Machine-learning estimates, not calculations

estimated r2SCAN+rVV10 predicts that Fm-3m ZrC(100) on F-43m CdSe(100) (remark: this method failed a lab check: work of separation) has a work of separation of 0.74 J m⁻².
estimated r2SCAN+rVV10 predicts that the IrO2(100)/RuAl(110) interface (remark: this method has passed no lab check, and failed one on pairs that react) has a work of separation of 3.57 J m⁻².
estimated r2SCAN+rVV10 predicts that the CsCl-type LiTl(110)/cubic MgS(100) interface (remark: this method failed a lab check: work of separation) has a work of separation of 0.51 J m⁻².
estimated r2SCAN+rVV10 gives the cubic LaMg(111)/rhombohedral Al6Ge5(10-11) interface (remark: this method failed a lab check: work of separation) a work of separation of 2.93 J m⁻².